Q: What does ML-r²SCAN+rVV10 give for a-Y₄₂Se₂₈Te₃₀ (remark: a learned potential made the glass)?
A: The mean coordination number is 5.2.

Task: estimate the ML-r²SCAN result for BaSr₃Cd₄O₈ in No. 160 (temp. 300 K).
Answer: heat-capacity-weighted anharmonic phonon linewidth as a percentage of frequency 4.71

Task: estimate the ML-HSE result for La3PtIn5O14 in P321.
Answer: electronic polarizability 40.3 Å³ per formula unit

Q: What does ML-r²SCAN give for BiRhCo₂ in No. 74?
A: The density of states at the Fermi energy is 0.573 per eV per atom.

Q: What does ML-r²SCAN give for CaAuGe in No. 186?
A: The ε_2^inter(3 eV) is 13.1.

Q: What does ML-r²SCAN give for VFeIrPd in No. 47?
A: The imaginary part of the dielectric function at 633 nm is 45.2.

Task: estimate the ML-r²SCAN+rVV10 result for Sr3Bi6Rh5 in Imm2.
Answer: lightness (L*) 75.2

Task: estimate the ML-r²SCAN result for Cu₉Sn₂GeSe₆S₆ in No. 166.
Answer: ZPE 31.4 meV per atom